Estimates, from a fitted model

RT ML-estimated in-plane lattice constant of P4/nmm K5V5FeCl6O13: 7.6 Å
The ML-estimated Debye temperature characteristic of ZrAu2 (Fd-3m, cubic) is 236 K.
Eu3In4Pt8 has an ML-estimated enthalpy of formation from the elements of approximately -0.77 eV/atom.
Similarly, the ML-estimated highest optical mode frequency of Cs2ReBr6 is 6.96 THz.
Datasheet — Rb3Hf4Ag2F23
ML-estimated forbidden gap ........ 2.7 eV
At room temperature the ML-estimated low-frequency dielectric constant of TiMgS3 is approximately 18.
The ML-estimated bandgap of CsO6P4 has a value of 6.19 eV.
The ML-estimated total thermal conductivity characteristic of CaMgC5O9 is 0.0138 W/(cm K).